Predictions of a model fitted to DFT for possibly hypothetical materials.

amorphous N65Y35 oxide
functional: ML-r2SCAN+rVV10
remark: a learned potential made the glass
formation energy relative to the pure elements: -2.10 eV per atom

WTe3O12 (space group P63/mmc)
functional: ML-DFT-r2SCAN
formation energy from the elements: -1.22 eV per atom

melt-quenched amorphous Y0.6Sr0.17Si0.12Zr0.11O1.53
functional: ML-r2SCAN+rVV10
remark: a learned potential made the glass
density ρ: 4.78 g/cc

Mg15GeSe8S8 (space group C2/c)
functional: ML-DFT-r2SCAN
hole effective mass: 1.57 m_0

TiO2(110) (P42/mnm)/tetragonal LaCuOSe(102) junction
functional: ML-r2SCAN+rVV10
remark: this method failed a lab check
work of interfacial separation: 0.96 J/m²

SnMgAg2S4 (space group I-4)
functional: ML-DFT-r2SCAN
αV/3 at 300 K: 5.3 10⁻⁶/K

TaNi2 on an InAs(100) substrate
functional: ML-r2SCAN with HSE06 band edges
remark: this method failed a lab check
electron Schottky barrier: -0.31 eV

BL Ta2BaS6
functional: ML-r2SCAN+rVV10
remark: this method failed a lab check
interlayer separation energy: 0.293 J/m²